Machine-learning estimates, not calculations

surrogate r²SCAN+rVV10 run on R-3m B(11-20) on a Pmc2_1 ScAlN2(110) [wurtzite (10-10)] substrate finished: ideal work of separation = 4 J m-2
surrogate r²SCAN+rVV10 run on Pm-3m Sc3InN(110) on a Fm-3m LaSe(100) substrate finished: ideal work of separation = 1.3 J m-2
surrogate r²SCAN+rVV10 run on P-3m1 Ta2C(0001) on a P4/nmm CuMnAs(001) substrate finished: ideal work of separation = 4.5 J m-2
surrogate r²SCAN+rVV10 run on C2/m Ni3Sn4(100) on a P-1 HfZrO4(101) [baddeleyite (-101)] substrate (remark: this method failed a lab check: work of separation) finished: ideal work of separation = 1.3 J m-2
surrogate r²SCAN+rVV10 run on R32 Ni3Se2(01-12) on a R-3m Bi2Se3(0001) substrate (remark: this method failed a lab check: work of separation) finished: ideal work of separation = 0.2 J m-2
surrogate r²SCAN+rVV10 run on P6/mmm YCu5(10-10) on a Fm-3m Au(111) substrate finished: ideal work of separation = 3.1 J m-2
surrogate r²SCAN+rVV10 run on AgMg(110)/ZrSiO4(101) interface (remark: this method failed a lab check: a work of adhesion's change between two substrates) finished: ideal work of separation = 1.4 J m-2
surrogate r²SCAN+rVV10 run on P4/mmm TiAlN2(001) [rock salt (100)] on a Pnnm FeSe2(001) substrate (remark: this method failed a lab check: work of separation) finished: ideal work of separation = 2 J m-2
surrogate r²SCAN+rVV10 run on Fm-3m Ag(111) on a P2_1/m ZrTe3(001) substrate finished: ideal work of separation = 1 J m-2
surrogate r²SCAN+rVV10 run on P6_3/mmc Ru2B3(10-10) on a Fddd BaAu2P4(001) substrate (remark: this method failed a lab check: work of separation) finished: ideal work of separation = 2.5 J m-2
surrogate r²SCAN+rVV10 run on Im-3m Mo(110) on a P6_3/mmc Ti(0001) substrate finished: ideal work of separation = 5.6 J m-2
surrogate r²SCAN+rVV10 run on P63/mmc Cr2AlC(0001) on Fm-3m Pb(100) finished: ideal work of separation = 2.7 J m-2
surrogate r²SCAN+rVV10 run on P4_2/mnm GeO2(101) on a C2/m ZnV2O6(001) substrate finished: ideal work of separation = 1.4 J m-2
surrogate r²SCAN+rVV10 run on Fm-3m Cu(100) on a P2_1/c ZnAs2(010) substrate (remark: this method failed a lab check: work of separation) finished: ideal work of separation = 1.5 J m-2
surrogate r²SCAN+rVV10 run on Pm-3m HoRh(111) on a Pm-3n Nb3Pt(111) substrate finished: ideal work of separation = 4.2 J m-2
surrogate r²SCAN+rVV10 run on P-3m1 SiTe2(0001) on a Cmcm ZrSi2(010) substrate finished: ideal work of separation = 2.2 J m-2